Machine-learning estimates

crystal & symmetry & theory & remark & highest optical phonon frequency at Γ [1/cm] \\
\hline
MnNd2BaS5 & Cc & ML-r2SCAN+rVV10 & without LO-TO splitting & 357 \\
InPbSr & Pnma & ML-r²SCAN & without LO-TO splitting & 136 \\
Al10Nb & Fd-3m & ML-r²SCAN & without LO-TO splitting & 416 \\
InZrMgSi & F-43m & ML-r²SCAN & without LO-TO splitting & 290 \\
Hf2BiF11 & Ibam & ML-r²SCAN & without LO-TO splitting & 649 \\
FeTaMnO6 & Cm & ML-r2SCAN+U & without LO-TO splitting & 823 \\
BiMgSbO6 & P-31c & ML-r²SCAN & without LO-TO splitting & 654 \\
FeIn2PuO8 & Cmmm & ML-r2SCAN+U & without LO-TO splitting & 737 \\
Nd2Al4Te6MoO26 & P-1 & ML-r²SCAN & without LO-TO splitting & 845 \\
CoCaAs & P4/nmm & ML-r²SCAN & without LO-TO splitting & 265 \\
VSnMg2Se6 & P1 & ML-r2SCAN+U & without LO-TO splitting & 295 \\
GaNi2PO6 & P2_1/c & ML-r2SCANh & without LO-TO splitting & 944 \\
NaO & P21/c & ML-r²SCAN & without LO-TO splitting & 815 \\
NiPd2O5 & Cmcm & ML-r2SCANh & without LO-TO splitting & 715 \\
SiAsS & Pc & ML-r2SCAN+rVV10 & without LO-TO splitting & 554 \\
CaRb2CsF5 & Immm & ML-r²SCAN & without LO-TO splitting & 418 \\
InMgO2 & P1 & ML-HSE06 & without LO-TO splitting & 615 \\
Pt4SeS3 & I-42m & ML-r²SCAN & without LO-TO splitting & 445 \\
BeAgLaP2 & P3m1 & ML-r²SCAN & without LO-TO splitting & 439 \\
RbClO4 (rubidium perchlorate) & I4_1/a & ML-r²SCAN & without LO-TO splitting & 1147 \\
RhMgRb2Cl6 & Fm-3m & ML-r²SCAN & without LO-TO splitting & 334 \\
Ga2Cd3S2Cl4 & C2/m & ML-HSEsol & without LO-TO splitting & 365 \\
PdZrP & Pnma & ML-r²SCAN & without LO-TO splitting & 350 \\
Ag5SiTe6 & C2/m & ML-r2SCAN+rVV10 & without LO-TO splitting & 252 \\